melt-quenched amorphous Ge49S41Ga10
functional: ML-r2SCAN+rVV10
remark: a learned potential made the glass
material density: 4.0 g/cm^3

melt-quenched amorphous Al2O3-Ta2O5-GeO2 (molar ratio 49.6:24.3:26.1)
functional: ML-r2SCAN+rVV10
remark: a learned potential made the glass
material density: 5.1 g/cm^3

melt-quenched amorphous Zr37Si34B19P10
functional: ML-r²SCAN
remark: a learned potential made the glass
material density: 5.1 g/cm^3

amorphous Hf42B34Ta24 oxide
functional: ML-r2SCAN+rVV10
remark: a learned potential made the glass
material density: 6.8 g/cm^3

melt-quenched amorphous Ca0.58Si0.42O1.05N0.25
functional: ML-r2SCAN+rVV10
remark: a learned potential made the glass
material density: 2.9 g/cm^3

amorphous Ge40In31Ta29 oxide
functional: ML-r2SCAN+rVV10
remark: a learned potential made the glass
material density: 6.1 g/cm^3

melt-quenched amorphous La2O3-BaO-HfO2 (molar ratio 42.9:28.6:28.6)
functional: ML-r2SCAN+rVV10
remark: a learned potential made the glass
material density: 6.6 g/cm^3

amorphous Nb47B42Si11
functional: ML-r²SCAN
remark: a learned potential made the glass
material density: 6.9 g/cm^3

amorphous Nb80Ge10Si10 oxide
functional: ML-r2SCAN+rVV10
remark: a learned potential made the glass
material density: 3.9 g/cm^3

a-Mo74Ta26
functional: ML-r²SCAN
remark: a learned potential made the glass
material density: 11.8 g/cm^3

melt-quenched amorphous Se59Nb19Fe16Sb6
functional: ML-r2SCAN+rVV10
remark: a learned potential made the glass
material density: 5.4 g/cm^3

melt-quenched amorphous Te57Si43
functional: ML-r2SCAN+rVV10
remark: a learned potential made the glass
material density: 4.2 g/cm^3

melt-quenched amorphous Si0.49La0.39B0.12O0.51N0.83
functional: ML-r2SCAN+rVV10
remark: a learned potential made the glass
material density: 4.6 g/cm^3

a-W45Ni40Al15
functional: ML-r²SCAN
remark: a learned potential made the glass
material density: 13.6 g/cm^3

melt-quenched amorphous As47Se28S25
functional: ML-r2SCAN+rVV10
remark: a learned potential made the glass
material density: 3.9 g/cm^3

melt-quenched amorphous ZrO2-MgO-La2O3 (molar ratio 59.7:35.6:4.7)
functional: ML-r2SCAN+rVV10
remark: a learned potential made the glass
material density: 5.0 g/cm^3

amorphous In39Sn31Zr30 oxide
functional: ML-r2SCAN+rVV10
remark: a learned potential made the glass
material density: 6.3 g/cm^3

melt-quenched amorphous La2O3-WO3-SiO2 (molar ratio 41.8:32.6:25.5)
functional: ML-r2SCAN+rVV10
remark: a learned potential made the glass
material density: 5.9 g/cm^3

melt-quenched amorphous Si0.51Mg0.49O1.08N0.29
functional: ML-r2SCAN+rVV10
remark: a learned potential made the glass
material density: 2.8 g/cm^3

amorphous Ag53B28Al19 oxide
functional: ML-r2SCAN+rVV10
remark: a learned potential made the glass
material density: 5.2 g/cm^3

amorphous In69Sn23Ga5Mg3 oxide
functional: ML-r2SCAN+rVV10
remark: a learned potential made the glass
material density: 6.7 g/cm^3

melt-quenched amorphous Se55Te40Ge5
functional: ML-r2SCAN+rVV10
remark: a learned potential made the glass
material density: 5.0 g/cm^3

melt-quenched amorphous Si0.77Zr0.23O0.53N0.98
functional: ML-r2SCAN+rVV10
remark: a learned potential made the glass
material density: 3.5 g/cm^3

melt-quenched amorphous B2O3-SiO2-CaO (molar ratio 33.3:37.3:29.3)
functional: ML-r2SCAN+rVV10
remark: a learned potential made the glass
material density: 2.4 g/cm^3